Surrogate-model predictions

According to surrogate r2SCAN, the +1 state of the interstitial Ru atom in ZnS (F-43m) (zinc-blende) has a long-range migration barrier of 0.87 eV.
According to estimated r2SCAN, migration of interstitial He in SiC (P63mc) (4H, charge +2) has an energy barrier for diffusion (excluding formation) of 2.1 eV.
At the ML-estimated r2SCAN level, N-site Al with an adjacent N vacancy in TaN (WC-type) shows an activation energy for migration of 4.93 eV.
According to surrogate r2SCAN, Au(i), q = +1 in zinc-blende CdTe has a migration barrier of 0.49 eV.
According to surrogate r2SCAN, Pd in interstitial configuration carrying total charge +1 in HfO2 (P21/c) (monoclinic) has a long-range migration barrier of 2.75 eV.
According to estimated r2SCAN, mobile interstitial Co, q = 0 in In0.5Ga0.5As, with In and Ga in alternate (001) planes (the real alloy is mostly random) has a rate-limiting migration barrier of 0.26 eV.
At the ML-predicted HSE06 level, interstitial Mo with charge 0 in zinc-blende AlAs shows a rate-limiting migration barrier of 1.55 eV.
At the ML-r2SCAN level, Ag_Ga–V_Ga pair [+1] in zinc-blende GaSb shows a migration enthalpy of 1.37 eV.
According to ML-predicted r2SCAN, migration of interstitial Ge in Si3N4 (P63/m) (β-phase, charge +1) has a long-range migration barrier of 0.12 eV.
According to ML-estimated r2SCAN, F(O) diffusing via V(O) [+1] in tetragonal SrTiO3 has a migration barrier of 1.9 eV.
At the ML-estimated r2SCAN level, Ar_int carrying total charge 0 in bixbyite Y2O3 shows a migration barrier of 1.35 eV.
At the ML-estimated r2SCAN level, the +1 state of interstitially diffusing P in WSe2 (P63/mmc) (bulk 2H) shows a migration barrier of 1 eV.
According to ML-estimated r2SCAN, Fe_Sc + V_Sc complex in charge state -3 in Sc2O3 (Ia-3) (bixbyite) has a migration energy of 2.28 eV.
According to surrogate HSE06, the -3 state of Lu_Ga + V_Ga complex in Ga2O3 (C2/m) (β-phase) has a kinetic barrier to long-range diffusion of 2.13 eV.
At the ML-estimated HSE06 level, Ag(i) [0] in BAs (zinc-blende) shows a migration enthalpy of 1.08 eV.
At the surrogate r2SCAN level, Co migration by the interstitial mechanism in ZnTe (F-43m) (zinc-blende, charge 0) shows a migration enthalpy of 0.28 eV.
At the ML-r2SCAN level, the Pd_Zr–V_Zr complex in ZrN (Fm-3m) (rock-salt) shows a hopping barrier for long-range diffusion of 3.07 eV.
At the surrogate r2SCAN level, Ga migration by the interstitial mechanism in SiO2 (P3221) (α-quartz, charge +1) shows a migration barrier of 0.37 eV.
According to ML-HSE06, interstitially diffusing P in charge state +3 in GaAs (F-43m) (zinc-blende) has an energy barrier for diffusion (excluding formation) of 1.31 eV.
At the estimated r2SCAN level, antimony migration by the interstitial mechanism in Al2O3 (C2/m) (θ-phase, charge +1) shows a diffusion barrier of 0.47 eV.
According to ML-predicted r2SCAN, the +2 state of Sr_i in monoclinic ZrO2 has a diffusion barrier of 2.3 eV.
At the estimated r2SCAN level, Co_int, q = +2 in Ge (diamond-cubic) shows a migration barrier of 0.39 eV.
According to estimated r2SCAN, P migration by the interstitial mechanism in WS2 (P63/mmc) (bulk 2H, charge +1) has an energy barrier for diffusion (excluding formation) of 0.92 eV.
According to ML-r2SCAN, Se_int [+2] in BN (zinc-blende) has a migration enthalpy of 3.06 eV.